{"formula": "La2PdTe3", "sg": "Pnma", "case": "Sb on Te's site", "xc": "ML-r2SCAN with HSE06 band edges", "remark": "further charges may be stable", "(1+/0) CTL above the VBM [eV]": 0.01}
{"formula": "Bi1 Cu1 S3 Sr1", "sg": "Cmcm", "case": "antisite Sr on the Cu sublattice", "xc": "ML-hybrid DFT (HSE06)", "remark": "further charges may be stable", "(1+/0) CTL above the VBM [eV]": 1.74}
{"formula": "Sr2SiS4", "sg": "Pnma", "case": "interstitial Si", "xc": "ML-r2SCAN with HSE06 band edges", "remark": "further charges may be stable", "(1+/0) CTL above the VBM [eV]": 2.02}
{"formula": "Y2O3 (yttrium oxide)", "sg": "P-3m1", "case": "Mg atom occupying an Y lattice site", "xc": "ML-DD-RSH-CAM", "remark": "further charges may be stable", "(1+/0) CTL above the VBM [eV]": 1.34}
{"formula": "Al2 Ca1 O6 Si1", "sg": "R-3", "case": "Co atom occupying a Ca lattice site", "xc": "ML-DD-RSH-CAM", "remark": "further charges may be stable", "(1+/0) CTL above the VBM [eV]": 2.75}
{"formula": "Ag1 Al1 Cd2 O4", "sg": "I-42m", "case": "Sm atom occupying a Cd lattice site", "xc": "ML-r2SCAN with HSE06 band edges", "remark": "further charges may be stable; 4f levels left out", "(1+/0) CTL above the VBM [eV]": 1.32}
{"formula": "C8H10Li4O13", "sg": "C222_1", "case": "N atom occupying a C lattice site", "xc": "ML-hybrid DFT (HSE06)", "remark": "further charges may be stable", "(1+/0) CTL above the VBM [eV]": 2.08}
{"formula": "zircon-type terbium phosphate", "case": "Nd atom occupying a Tb lattice site", "xc": "ML-r2SCAN with HSE06 band edges", "remark": "further charges may be stable; 4f levels left out", "(1+/0) CTL above the VBM [eV]": 0.83}
{"formula": "Ca1 Ga1 Ho1 O4", "sg": "Pnma", "case": "native Ho interstitial", "xc": "ML-r2SCAN with HSE06 band edges", "remark": "further charges may be stable; 4f levels left out", "(1+/0) CTL above the VBM [eV]": 4.87}
{"formula": "SrCaSi2F12", "sg": "R-3m", "case": "interstitial F", "xc": "ML-hybrid DFT (HSE06)", "remark": "further charges may be stable", "(1+/0) CTL above the VBM [eV]": 1.00}
{"formula": "B1 Nb1 O4", "sg": "Cmcm", "case": "Fe atom occupying a Nb lattice site", "xc": "ML-r2SCAN with HSE06 band edges", "remark": "further charges may be stable", "(1+/0) CTL above the VBM [eV]": 0.88}
{"formula": "P3N5", "sg": "C2/c", "case": "N vacancy", "xc": "ML-hybrid DFT (HSE06)", "remark": "further charges may be stable", "(1+/0) CTL above the VBM [eV]": 1.77}